Predictions of a model fitted to DFT for materials that may not exist (not simulated directly).

At the ML-DFT-r2SCAN level, Dy6Mo2P (space group #164) (remark: 4f moments left out) shows a largest local moment of 0.147 μB.